Estimated by a model fitted to DFT

Q: What does ML-HSE06 give for a Li_i interstitial beside a Se_Si substitution in 4H-SiC (P63mc)?
A: The binding energy (Fermi level at the valence band's top) is -0.85 eV.

Task: estimate the ML-HSE06 result for I on O's site next to N on O's site in Hf0.5Zr0.5O2 in hafnia's polar orthorhombic form, with Hf and Zr in alternate (001) planes.
Answer: binding energy evaluated at the host's own trapped hole's level -1.96 eV